Estimated by a model fitted to DFT

## InGaZnO4 [P2/m], B on Ga's site next to Ti on Zn's site, an ordered alloy
surrogate hybrid DFT (HSE06) results
association energy for B_Ga^{0} + Ti_Zn^{2+} → (B_Ga–Ti_Zn)^{2+} (energy cost of separating the pair): 0.22 eV

## 4H-SiC [P63mc], S on Si's site next to interstitial O
estimated hybrid DFT (HSE06) results
association energy for S_Si^{2+} + O_i^{0} → (S_Si–O_i)^{2+} (energy cost of separating the pair): 0.56 eV

## gallium arsenide (GaAs), Ge–F defect pair (Ge_Ga–F_As)
ML-predicted hybrid DFT (HSE06) results
association energy for n-type limit, EF = Ec (energy cost of separating the pair): 1.36 eV

## aluminum nitride (AlN), Te–Re defect pair (Te_N–Re_Al)
ML-estimated hybrid DFT (HSE06) results
association energy for neutral pair from neutral constituents (energy cost of separating the pair): 2.37 eV